Rough figures, taken from calculations and perturbed at random

At the approximate HSE06 level, a C_O substitution in α-quartz SiO2 shows a transition level below conduction band (+2/0) of 5.7 eV.
According to approximate HSE06, Si replacing a La atom next to Zr replacing a La atom in hexagonal La2O3 (remark: the host may rearrange around Si_La–Zr_La(0); a level of Zr_La(0) may be missing) has a binding energy (positive if they attract) (between neutral defects) of 0.82 eV.